Machine-learning estimates, not calculations

Crystal, Functional, Work per unit area to separate the interface into two free surfaces [J/m^2]
P-3m1 Ta2C(01-11) on Pm-3n Nb3Ge(111), ML-predicted r2SCAN+rVV10, 3.8